Surrogate-model predictions

estimated HSE06 gives a complex of substitutional Li on the Ga sublattice and an extra, interstitial Ga atom in β-Ga2O3 (remark: shallow levels aren't counted) a transition level below conduction band (+2/+1) of 3.46 eV.

ML-predicted HSE06 gives substitutional La on the Hf site adjacent to the O interstitial in HfZrO4 [Pc] (an ordered alloy) (remark: shallow levels aren't counted) a thermodynamic charge transition level (-1/-3) from the valence band of 2.37 eV.

surrogate HSE06 predicts that Mo substituting for Hf beside C at an O site in HfO2 [Pca21] has a binding energy of the neutral pair of 2.61 eV.

ML-HSE06 predicts that Mg substituting for Al paired with Mg on the Al site in θ-Al2O3 has a binding energy for Mg_Al(-1) + Mg_Al(0) → Mg_Al–Mg_Al(-1) of 0.25 eV.

ML-HSE06 gives a vacancy of C next to interstitial Cu in 3C-SiC [F-43m] an energy gain upon v_C(0) + Cu_i(+1) + e⁻ → v_C–Cu_i(0) of 2.63 eV.

ML-predicted HSE06 predicts that one La atom in place of a host B atom adjacent to Y substituting for B in cubic BN (remark: shallow levels aren't counted) has a 0/-1 charge-state transition energy above the VBM of 5.79 eV.

ML-estimated HSE06 gives the N_O-O_i pair in low quartz (SiO2) a binding energy (positive if they attract) (N_O(+1) + O_i(+1) → N_O–O_i(+2)) of 1.85 eV.

ML-predicted HSE06 gives a nearest-neighbor pair of an extra, interstitial N atom and Sn at a Ce site in ceria (CeO2) a binding energy with pair and constituents neutral of 0.62 eV.